A machine-learned model estimated all of the following values to approximate the stated functional; they are not calculations or measurements. Some random noise has been added.

Here the defect-pair binding energy for a defect pair in θ-Al2O3 with substitutional Ba on the Al site next to interstitial Nb (remark: all defects neutral) is given by ML-HSE06 as 5.6 eV.
We report the ML-HSE06 neutral-pair binding energy for the 1NN complex of Fe at a site normally held by Al with an interstitial Co atom in α-Al2O3 as 3.19 eV.
We consider Cl at a site normally held by O in the first coordination shell of Pd at an interstitial site in cuprite Cu2O, for which the ML-HSE06 binding energy (energy released when two neutral defects form a neutral pair) is about 1.3 eV.
For a system consisting of a vacancy on the Zn sublattice and substitutional Y on the Ga site side by side in crystalline InGaZnO4, with Ga and Zn ordered in rows, the ML-HSE06 neutral-pair binding energy is 0.23 eV.
In this work, the defect-pair binding energy (all species neutral, positive for attraction) for the first-neighbour pair formed by Sb at a site normally held by O and Si at a site normally held by O in CeO2 (Fm-3m) at the ML-HSE06 level is -0.8 eV.
Within the ML-HSE06 approximation, the pairwise binding energy for W substituting for Ti with F at a site normally held by O as its nearest neighbour in TiO2 (P42/mnm) (remark: all defects neutral) takes the value 1.92 eV.
In this work, the association energy (energy released on pairing, with all species neutral) for the nearest-neighbour configuration of an interstitial vanadium atom and Mo at an interstitial site in rutile TiO2 at the ML-HSE06 level is 0.1 eV.
Our ML-HSE06 estimate of the complex binding energy (sum of the two neutral formation energies minus that of the neutral pair) for C on the Ga sublattice adjacent to Br on the As sublattice in InGaAs2 (P-4m2) is 0.83 eV.
Applied to a single Au interstitial and O substituting for Se side by side in WSe2 (P63/mmc), ML-HSE06 gives the binding energy (neutral pair relative to its separate neutral parts, positive if bound) as 0.7 eV.
ML-HSE06 binding energy (separated minus paired, all defects neutral) for In0.5Ga0.5As, with In and Ga in alternate (001) planes (the real alloy is mostly random) containing Au on the Ga sublattice and the Br_As substitutional defect as nearest neighbours: 1.63 eV.
For the Ba_Ga substitutional defect with Cu occupying one Ga site as its nearest neighbour in GaAs, the ML-HSE06 pairing energy (isolated neutral defects minus neutral pair, positive if bound) is 0.7 eV.
Note that the ML-HSE06 defect-pair binding energy (all species neutral, positive for attraction) for the nearest-neighbour configuration of one F atom in an interstitial position and the Li_i defect in In0.5Ga0.5As, with In and Ga in alternate (001) planes (the real alloy is mostly random) is about 1.1 eV.
